Learned estimates of DFT results for known or invented materials:

crystal, symmetry, theory, remark, result
(0 0 1) VPt₂ surface, Immm, ML-r2SCAN, -, surface energy per unit area 2.34 J/m2
K₂PbCl₄, Pbam, ML-HSE06, -, high-frequency dielectric constant 2.86
"a-SiO₂/(Eu,Sr)Ox/a-HfO₂ (Eu:Sr = 50:50 in the interlayer)", -, ML-r2SCAN, a learned potential made the glass; this method failed a lab check; the HfO2 is largely crystalline, shift in threshold voltage -0.844 V
Sr₂Ge₃O₈, P4₂/ncm, ML-r2SCAN, -, average electron effective mass 0.39 m_0